Rough figures, taken from calculations and perturbed at random

{"compound": "monoclinic HfO2", "space_group": "P21/c", "system": "Ba on Hf's site next to N on O's site", "method": "approximate HSE06", "Eb for Fermi energy at the conduction band edge (positive means attraction) [eV]": -0.57}
{"compound": "4H-SiC", "system": "(P_{Si}–P_{Si}) defect complex", "method": "approximate HSE06", "Eb for P_{Si} (q = +1) + P_{Si} (q = +1) + e⁻ -> (P_{Si}-P_{Si}) (q = +1) (positive means attraction) [eV]": 0.1}
{"compound": "beta-Ga₂O₃", "space_group": "No. 12", "system": "(Si_{Ga}–Oᵢ) defect complex", "method": "approximate HSE06", "Eb for Si_{Ga} (q = +1) + Oᵢ (q = 0) -> (Si_{Ga}-Oᵢ) (q = +1) (positive means attraction) [eV]": 0.4}
{"compound": "wurtzite GaN", "space_group": "P63mc", "system": "interstitial H next to interstitial N", "method": "approximate HSE06", "Eb for Hᵢ (q = +1) + Nᵢ (q = -1) -> (Hᵢ-Nᵢ) (q = 0) (positive means attraction) [eV]": 2.41}
{"compound": "α-quartz SiO2", "space_group": "P3221", "system": "C on O's site next to Ga on Si's site", "method": "approximate HSE06", "remark": "C_O–Ga_Si can rearrange into a lower defect", "Eb for neutral pair from neutral constituents (positive means attraction) [eV]": 3.49}
{"compound": "C", "space_group": "No. 227", "system": "(Mg_{C}–V_{C}) defect complex", "method": "approximate HSE06", "remark": "Mg_C–v_C(-4) may not be converged", "Eb for Fermi energy at the conduction band edge (positive means attraction) [eV]": 6.31}